Surrogate-model predictions for known or invented materials (not simulated directly)

Task: estimate the ML-r²SCAN result for orthorhombic SrVSi$_{2}$Ni$_{9}$Ru [Pmm2].
Answer: Im ε$_{inter}$ at ħω = 1.25 eV 42.5

Task: estimate the ML-r²SCAN result for tetragonal ordered Ba$_{0.75}$Sr$_{0.25}$B$_{6}$ [P4/mmm].
Answer: Im ε$_{inter}$ at ħω = 1.25 eV 0.113

Task: estimate the ML-r²SCAN result for Nb₄Ta₂CsSi [P1̄, triclinic].
Answer: Im ε$_{inter}$ at ħω = 1.25 eV 28.2

Task: estimate the ML-r²SCAN result for orthorhombic Y$_{2}$Al$_{5}$Pt$_{5}$ [Pmmm].
Answer: Im ε$_{inter}$ at ħω = 1.25 eV 18.9

Task: estimate the ML-r²SCAN result for trigonal Gd$_{5}$TaMn$_{2}$Ga$_{4}$ [P31m].
Answer: Im ε$_{inter}$ at ħω = 1.25 eV 28.1

Q: What does ML-r²SCAN give for tetragonal Zr$_{3}$MnIr$_{2}$ [P4/mmm]?
A: The Im ε$_{inter}$ at ħω = 1.25 eV is 31.3.

Task: estimate the ML-r²SCAN result for tetragonal SrCuSb$_{2}$ [P4/nmm].
Answer: Im ε$_{inter}$ at ħω = 1.25 eV 6.8

Q: What does ML-r²SCAN give for Au4InGa2 [P-1]?
A: The Im ε$_{inter}$ at ħω = 1.25 eV is 42.7.